Approximate values from a learned model for known or invented materials (not calculations):

crystal & space group & system & method & remark & ionisation energy [eV] \\
\hline
Al24Sb2O41(0 1 1) slab & P222 & - & ML-DFT (r2SCAN) & - & 7.34 \\
LiInAs2O7 & C2 & (31-1) surface & ML-DFT (r2SCAN) & - & 7.65 \\
KNaMg2H2F4 & Cmmm & (511) surface & ML-r2SCAN+rVV10 & - & 5.48 \\
Zn3WN4 & Pmn21 & (010) surface & ML-DFT (r2SCAN) & - & 5.63 \\
magnesium nickel selenide Mg3NiSe4 & I-42m & (1 0 2) surface & ML-r2SCAN+rVV10 & - & 5.75 \\
Ga4SiSb2Te & I-42m & (102) surface & ML-r2SCAN+rVV10 & - & 4.91 \\
ZnReSiO2N2(2 1 1) slab & P-4m2 & - & ML-DFT (r2SCAN) & - & 4.91 \\
CaC6O8N2·2H2O(1 1 -1) slab & C2/c & - & ML-r2SCAN+rVV10 & - & 6.78 \\
mercury telluride HgTe & Pbca & (0 1 0) surface & ML-r2SCAN+rVV10 & - & 5.19 \\
BiCdS2Br(1 0 0) slab & C2/m & - & ML-r2SCAN+D4 & - & 6.36 \\
holmium vanadium oxide HoVO4 & C2/m & (0 0 1) surface & ML-DFT (r2SCAN) & 4f levels left out & 7.45 \\
thallium calcium neptunium sulfide Tl2CaNpS4 & P2/m & (1 0 0) surface & ML-r2SCAN+rVV10 & - & 4.54 \\
RaSb2F12 & C2 & (100) surface & ML-r2SCAN+rVV10 & - & 10.27 \\
Bi2GeSe5 & Cmc21 & (110) surface & ML-r2SCAN+rVV10 & - & 5.49 \\
Be2Ge5N8(1 0 0) slab & P21/m & - & ML-DFT (PBEsol) & - & 5.75 \\
LuNbO4 & P2/c & (11-2) surface & ML-DFT (r2SCAN) & - & 7.34 \\